{"formula": "K3SbNb2B6O18", "sg": "Pmn21", "xc": "ML-HSE06, on the structure from r2SCAN", "electronic permittivity in HSE06": 2.81}
{"formula": "ordered Rb0.5Li0.5CuCl2", "sg": "I222", "xc": "ML-HSEsol", "electronic permittivity": 2.79}
{"formula": "Zn3SiO4(O2)", "sg": "P-4", "xc": "ML-DFT (r2SCAN)", "electronic permittivity": 3.08}
{"formula": "LuYSi2O7", "sg": "C2", "xc": "ML-DFT (r2SCAN)", "electronic permittivity by r2SCAN": 3.08}
{"formula": "Al2CdCu2GeSe6", "sg": "P3", "xc": "ML-DFT (r2SCAN)", "electronic permittivity by r2SCAN": 7.61}
{"formula": "MgZnNiF6", "sg": "P-31c", "xc": "ML-r2SCAN+U and HSE06", "electronic permittivity": 2.23}
{"formula": "P4O6S4", "sg": "I-4c2", "xc": "ML-DFT (r2SCAN)", "electronic permittivity by r2SCAN": 2.84}
{"formula": "Y36Mo5SeO72", "sg": "P-1", "xc": "ML-hybrid DFT (HSE06)", "electronic permittivity": 4.02}
{"formula": "MnFe2F8", "sg": "Cmmm", "xc": "ML-hybrid DFT (HSE06)", "electronic permittivity": 2.57}
{"formula": "Cs2AgVTeS3", "sg": "Cc", "xc": "ML-hybrid DFT (HSE06)", "electronic permittivity": 4.38}
{"formula": "Li14V2O3N6", "sg": "P-3", "xc": "ML-hybrid DFT (HSE06)", "electronic permittivity": 4.00}
{"formula": "K2Mn3S4", "sg": "Ibam", "xc": "ML-hybrid DFT (HSE06)", "electronic permittivity": 4.21}